## Fdd2 Sr3As4(110) on C2/m Ga2O3(100)
ML-r2SCAN+rVV10 results
remark: this method failed a lab check
W_sep: 0.67 J/m²

## As2BeLu (No. 14)
ML-r2SCAN+rVV10 results
ΔEf: -0.83 eV per atom